Estimates for ideal, clean interfaces

orthorhombic Hf₃AlN (001)/orthorhombic LiC (011) / ML-predicted r2SCAN+rVV10 (remark: this method failed a lab check: work of separation) / work of separation 1.73 J/m²
orthorhombic W₂C (111)/tetragonal MgH₂ (110) / ML-predicted r2SCAN+rVV10 (remark: this method failed a lab check: work of separation) / work of separation 2.54 J/m²
Be(0001) on LaGaO3(120) (orthorhombic perovskite structure) / ML-predicted r2SCAN+rVV10 (remark: this method failed a lab check: a work of adhesion's change between two substrates) / work of separation 1.55 J/m²
AlB2-type YbSi₂ (101̄1)/tetragonal CuInS₂ (110) / ML-predicted r2SCAN+rVV10 (remark: this method failed a lab check: work of separation) / work of separation 1.35 J/m²
orthorhombic AlO₂H (100)/tetragonal Ba₃TiS₅ (001) / ML-predicted r2SCAN+rVV10 / work of separation 0.7 J/m²
hexagonal TaSi₂ (101̄0)/tetragonal CdGeAs₂ (110) / ML-predicted r2SCAN+rVV10 (remark: this method failed a lab check: work of separation) / work of separation 1.95 J/m²
bcc V (111)/hexagonal LaCu₂ (101̄1) / ML-predicted r2SCAN+rVV10 / work of separation 2.98 J/m²
hcp Tl (0001)/hexagonal Ru (101̄0) / ML-predicted r2SCAN+rVV10 / work of separation 2.56 J/m²
tetragonal Sn (101)/D88 Ti₅Si₃ (101̄1) / ML-predicted r2SCAN+rVV10 / work of separation 2.57 J/m²
cubic BeS (110)/cubic PbSe (110) / ML-predicted r2SCAN+rVV10 / work of separation 0.34 J/m²
CuZn (110) on top of MoC (101̄1) (tungsten carbide structure) / ML-predicted r2SCAN+rVV10 (remark: this method has passed no lab check, and failed one on pairs that react) / work of separation 2.88 J/m²
hexagonal YGa₂ (101̄1)/cubic HfRu (110) / ML-predicted r2SCAN+rVV10 / work of separation 3.01 J/m²
Fm-3m NiSi2(111) on P6/mmm YCo5(10-10) / ML-predicted r2SCAN+rVV10 / work of separation 3.95 J/m²
Tl (0001) on top of TiSi₂ (010) (C49 structure) / ML-predicted r2SCAN+rVV10 (remark: this method has passed no lab check, and failed one on pairs that react) / work of separation 1.32 J/m²
P-3m1 Zr5Te6(10-11) on P42/ncm AuBr(001) / ML-predicted r2SCAN+rVV10 (remark: this method failed a lab check: work of separation) / work of separation 0.27 J/m²
tetragonal Cr₅B₃ (001)/hexagonal Nb₅N₆ (101̄0) / ML-predicted r2SCAN+rVV10 / work of separation 5.04 J/m²
hexagonal Pd₂Si (101̄0)/rhombohedral Ge₄As₂Te₇ (0001) / ML-predicted r2SCAN+rVV10 (remark: this method failed a lab check: work of separation) / work of separation 1.13 J/m²
P63mc MoN(10-10) on Fm-3m CaS(100) / ML-predicted r2SCAN+rVV10 (remark: this method failed a lab check: work of separation) / work of separation 0.87 J/m²
tetragonal Bi₂O₂Te (101)/scheelite-type CaZnF₄ (112) / ML-predicted r2SCAN+rVV10 / work of separation 0.44 J/m²
hexagonal Hf₃Al₃C₅ (0001)/cubic RhSi (100) / ML-predicted r2SCAN+rVV10 / work of separation 3.12 J/m²
hexagonal Be (101̄1)/trigonal CaZn₂As₂ (101̄1) / ML-predicted r2SCAN+rVV10 (remark: this method failed a lab check: work of separation) / work of separation 1.05 J/m²
rhombohedral LiCoO₂ (0001)/rhombohedral CaCO₃ (101̄1) / ML-predicted r2SCAN+rVV10 / work of separation 1.02 J/m²
rhombohedral SrSn₂As₂ (0001)/tetragonal MoSi₂ (101) / ML-predicted r2SCAN+rVV10 / work of separation 1.07 J/m²
bcc Mo (110)/cubic LaTe (100) / ML-predicted r2SCAN+rVV10 / work of separation 1.97 J/m²
hexagonal WC (112̄0)/trigonal AlPO₄ (0001) / ML-predicted r2SCAN+rVV10 (remark: this method failed a lab check: work of separation) / work of separation 2.37 J/m²
hexagonal Ti₃Se₄ (112̄0)/tetragonal ZrSiS (001) / ML-predicted r2SCAN+rVV10 / work of separation 0.53 J/m²
tetragonal CuAl₂ (101)/tetragonal PdHg (111) / ML-predicted r2SCAN+rVV10 / work of separation 3.02 J/m²
orthorhombic CrB (111)/tetragonal SrHCl (001) / ML-predicted r2SCAN+rVV10 (remark: this method failed a lab check: work of separation) / work of separation 0.44 J/m²
trigonal Zr₅Te₆ (112̄0)/B1 KI (110) / ML-predicted r2SCAN+rVV10 (remark: this method failed a lab check: work of separation) / work of separation 0.42 J/m²
cubic NiMnSb (100)/cubic InSb (100) / ML-predicted r2SCAN+rVV10 (remark: this method failed a lab check: work of separation) / work of separation 1.9 J/m²
cubic La (100)/hexagonal ScB₂ (0001) / ML-predicted r2SCAN+rVV10 / work of separation 4.32 J/m²
hexagonal Cr₂AlC (0001)/rhombohedral NaScO₂ (0001) / ML-predicted r2SCAN+rVV10 (remark: this method failed a lab check: work of separation) / work of separation 0.7 J/m²